Estimated by a model fitted to DFT

Calculations on the tetragonal thulium oxyiodide (001)/orthorhombic strontium bismuth tantalate (100) interface with surrogate r2SCAN+rVV10 yield a W_sep of 0.3 J/m².
Calculations on the cubic cobalt aluminide (110)/tetragonal MnIr(112) interface with surrogate r2SCAN+rVV10 yield a W_sep of 3.97 J/m².
With surrogate r2SCAN+rVV10, we obtain for Im-3m Nb(110) on Cmcm BaPdS2(010) (remark: this method failed a lab check: work of separation) a W_sep of 2.34 J/m².
Calculations on Fm-3m LuS(100) on C2/m Hf2Te(001) with surrogate r2SCAN+rVV10 yield a W_sep of 1.23 J/m².
With surrogate r2SCAN+rVV10, we obtain for Pm-3m ScPd3(111) on Pnma SrZnO2(001) (remark: this method failed a lab check: work of separation) a W_sep of 1.87 J/m².
Calculations on the tetragonal Mn2Au(110)/cubic MgAg(111) interface with surrogate r2SCAN+rVV10 yield a W_sep of 2.08 J/m².
With surrogate r2SCAN+rVV10, we obtain for the hexagonal tungsten mononitride (10-10)/monoclinic strontium dialuminate (100) interface (remark: this method failed a lab check: work of separation) a W_sep of 0.92 J/m².
With surrogate r2SCAN+rVV10, we obtain for the tetragonal Ba2Nb5O9(001)/orthorhombic vanadium monoboride (010) interface a W_sep of 4.58 J/m².
With surrogate r2SCAN+rVV10, we obtain for the orthorhombic SrNbO3(010)/L21 Co2MnAl(100) interface a W_sep of 3.62 J/m².
With surrogate r2SCAN+rVV10, we obtain for the tetragonal VNi3(112)/cubic LuPd(110) interface a W_sep of 3.8 J/m².
With surrogate r2SCAN+rVV10, we obtain for the L12 trinickel silicide (100)/η′-Cu6Sn5(100) interface a W_sep of 3.46 J/m².
With surrogate r2SCAN+rVV10, we obtain for the MAX-phase Ti2AlN(0001)/hexagonal tantalum diboride (0001) interface a W_sep of 7.23 J/m².